# Estimates from a network trained on simulations

## MgSi8As3(100) slab (C2/m, #12)
ML-RPBE results
adsorption energy of O by RPBE: -1.4 eV

## AgPd2Se2 (P2/m, #10)
ML-hybrid DFT (HSE06) results
estimated band gap: 0.0 eV

## film of NiGa on Si(001)
ML-r2SCAN with HSE06 band edges results
remark: this method failed a lab check
electron barrier: 0.5 eV

## GePB5 (C2, #5), temperature: 300
ML-r2SCAN+rVV10 results
mean lattice thermal conductivity with one isotope of each element at 300 K by the Boltzmann equation in r2SCAN: 95 W/(m K)

## Si26.4Hf4.4B3O66.2 glass
ML-r2SCAN+rVV10 results
remark: a learned potential made the glass
formation energy: -3.0 eV/atom

## TiCa in contact with amorphous Al2O3
ML-DFT (r2SCAN) results
remark: a learned potential made the glass; this method failed a lab check
effective work function: 3.3 eV

## Au2Sn3 (R3m), (11-20) surface
ML-DFT (r2SCAN) results
work function: 4.4 eV

## interface of AlAs with Cd0.8125Mg0.1875S, strained to InAs (110)
ML-HSE06 + spin-orbit coupling results
remark: this method failed a lab check
electron barrier from the first layer into the second: -0.6 eV